silver indium sulfide (AgIn₅S₈) [P-42m] | ML-r²SCAN+rVV10 shifted to the HSE06 gap | coefficient of direct absorption for 589 nm light: 2 per μm
Al(ONa)₂Br [P2₁/m] | ML-r²SCAN+rVV10 shifted to the HSE06 gap | coefficient of direct absorption for 589 nm light: 0 per μm
nickel manganese oxide (NiMn₃O₈) [P-4] | ML-r²SCAN+U+rVV10 shifted to the HSE06 gap | coefficient of direct absorption for 589 nm light: 0 per μm
KTbGeS₄ [P2₁] | ML-r²SCAN+rVV10 shifted to the HSE06 gap | coefficient of direct absorption for 589 nm light: 0 per μm
ordered SnTe₀.₂₅Se₀.₇₅ [P6₁] | ML-r²SCAN+rVV10 shifted to the HSE06 gap | coefficient of direct absorption for 589 nm light: 50 per μm
GaBiF6 [Fm-3m] | ML-r²SCAN+U shifted to the HSE06 gap | coefficient of direct absorption for 589 nm light: 0 per μm
C₁₀H₁₂HgO₈ [C2/c] | ML-r²SCAN+rVV10 shifted to the HSE06 gap | coefficient of direct absorption for 589 nm light: 0 per μm
Mg₃P₈Pb₃O₂₂ [Aem2] | ML-r²SCAN shifted to the HSE06 gap | coefficient of direct absorption for 589 nm light: 0 per μm
lithium zinc fluoride (Li₂Zn₃F₈) [P-3] | ML-r²SCAN shifted to the HSE06 gap | coefficient of direct absorption for 589 nm light: 0 per μm
strontium platinum oxide (SrPtO₃) [P6₃mc] | ML-r²SCAN shifted to the HSE06 gap | coefficient of direct absorption for 589 nm light: 0 per μm
gold fluoride (AuF₇) [P-1] | ML-r²SCAN+rVV10 shifted to the HSE06 gap | coefficient of direct absorption for 589 nm light: 0 per μm
RaSrYGaO₅ [P4₂/n] | ML-r²SCAN shifted to the HSE06 gap | coefficient of direct absorption for 589 nm light: 0 per μm